Surrogate-model predictions for possibly hypothetical materials (not calculations)

| compound | case | theory | remark | defect formation enthalpy at mid-gap EF under the growth conditions most favourable to the defect [eV] |
|---|---|---|---|---|
| columbite-type ZnV2O6 | K_i defect | an ML model of the study of a defect (r2SCAN, against HSE06's band edges, with one trapped carrier's self-interaction removed) | further charges may be stable | 4.99 |